tetragonal AgInSnSe4 (I-4) / ML-GW (G₀W₀@HSE06) / predicted bandgap energy 2.0 eV